Values estimated by a neural network for materials that may not exist (not calculations)

ML-r2SCAN+rVV10 with HSE06 band edges run on HfS2 monolayer/As(01-12) (remark: this method failed a lab check) finished: n-type barrier height = 0.25 eV
ML-HSE06 with spin–orbit coupling run on GaAsSb (Sb fraction 0.5)/In0.1875Ga0.8125As0.625Sb0.375, pseudomorphic on GaSb(001) (remark: this method failed a lab check) finished: CBM of In0.1875Ga0.8125As0.625Sb0.375 relative to GaAs0.5Sb0.5 = -0.14 eV
ML-r²SCAN run on antimony in ruthenium at 600 K finished: free energy change per solute atom on segregation from the bulk to grain boundaries = -0.78 eV
ML-r²SCAN run on hexagonal Al12Cr12FeCo3Si8 in #189 finished: plasma frequency = 1.55 eV